TcBr2 [R3m] was studied in ML-r²SCAN+rVV10, where its compression modulus equals 28 GPa.
Be3Au2Ir2 [I4/mmm, tetragonal] was studied in ML-DFT-r2SCAN, where its compression modulus equals 204 GPa.
Sr8Ca8Y7Ru8O45(BO3) [P1] was studied in ML-DFT-r2SCAN, where its compression modulus equals 138 GPa.
Ca8Mg2NiPt [P422] was studied in ML-DFT-r2SCAN, where its compression modulus equals 28 GPa.